MnGe2Te4 (space group I-4, No. 82) by ML-r2SCAN+rVV10 → density-of-states mass md* for holes 1.3 m_0
TiSn8Ge2Te15 (space group C2/m, No. 12) by ML-r2SCAN+rVV10 → arithmetic mean of the phonon frequencies 93 cm^-1
AgCd2AlTe4 (space group I-42m, No. 121) by ML-r2SCAN+rVV10 and r2SCAN → hole polaron binding energy 14 meV
NaUO3 (space group Pm-3m, No. 221) by ML-r²SCAN → Young's modulus of elasticity 171 GPa
Ca2Cu3B2Pd3 (space group R3m, No. 160) by ML-r²SCAN → spectral reflectance R(λ) at 650 nm 58 %
KCaMnCl6 (space group C2/c) by ML-r2SCAN+U+rVV10 → saturation magnetization 0.19 T
TlRuF6 (space group Immm, No. 71) by ML-r2SCAN+U shifted to the HSE06 gap → birefringence in the long-wavelength limit 0.05
La4O4S3 (space group Amm2) by ML-r2SCAN + SOC → valence-band spin-splitting energy 0.1 meV
C8H24AuIP2 (space group Cmcm, No. 63) by ML-r2SCAN+rVV10 → formation enthalpy with spin-orbit coupling -0.2 eV/atom
Mg5Te4Se (space group P3m1, No. 156) by ML-r2SCAN+rVV10 → VB1–VB2 splitting 0.00 eV
Sr2Mn4GaSi3 (space group P-4m2, No. 115) by ML-r²SCAN → ε2 at 633 nm 17
LaDyIn2O6 (space group Pmn2_1, No. 31) by ML-r2SCAN+rVV10 → elastic tensor component C66 72 GPa
V5AlP2 (space group I4/mcm, No. 140) by ML-r²SCAN → ρλ product along the best axis 13 ×10⁻¹⁶ Ω m²
Na3Sc8Mn9O20 (space group P4/mnc, No. 128) by ML-r²SCAN → magnetic moment 0.00 Bohr magnetons per atom
Sr2CdSe3 (space group Pnma), at 300 K by ML-r2SCAN+rVV10 → thermal diffusivity α (lattice only) 0.9 mm²/s
Sn30Ag25Si24S21 glass (at.%) by ML-r2SCAN+rVV10 (remark: a learned potential made the glass) → average distance between bonded atoms 2.67 Å
CdSe (space group P21/m) by ML-r²SCAN → magnetic moment 0.00 Bohr magnetons per atom
Ti8NiAg2 (space group C2/m, No. 12) by ML-r²SCAN → calculated density 5.9 g/cm³
CrSe2 (space group C2/m) by ML-r2SCAN+rVV10 and r2SCAN → polaronic hole mass 1.0 m_0
Sc5Ir4Ti6 (space group Immm) by ML-r²SCAN → average volume per atom 18 Å³ per atom
Ba2AgSi3 (space group Imm2) by ML-r²SCAN → lightness in the CIE L*a*b* color space 69
LaTiCo4 (space group F-43m, No. 216) by ML-r²SCAN → cohesive energy (E_coh) 4.5 eV/atom
Cu3TaTe2S2 (space group Cmm2, No. 35), at T = 300 K by ML-r²SCAN → frequency below which phonons contribute 90% of κL 61 cm^-1
Rb2Sn(CO3)2 (space group P21/c), at 300 K by ML-r²SCAN → median relaxation time τ of the heat carriers 3.6 ps